Estimated by a model fitted to DFT

Within estimated r2SCAN+rVV10, P-3m1 Sc2C(0001) on I-42d ZnSnAs2(101) (remark: this method failed a lab check: work of separation) is found to have a work of separation of 2.23 J m-2.
Within estimated r2SCAN+rVV10, Re(101̄0) [P6₃/mmc] with a NbN(100) [Fm3̄m] overlayer is found to have a work of separation of 3.42 J m-2.